Predictions of a model fitted to DFT for possibly hypothetical materials

## CsBa2SnSe4Cl in I4/mcm
ML-r2SCAN+rVV10 results
hole mass: 1.3 m_e

## Mg₃Bi₂SbN₃O₃ in R32, No. 155
ML-r²SCAN results
hole mass: 0.5 m_e

## indium gallium telluride InGaTe₃ in P6₁, No. 169
ML-r2SCAN+rVV10 results
hole mass: 0.9 m_e

## CaSrGaNbO6 in P-1
ML-r²SCAN results
hole mass: 3.0 m_e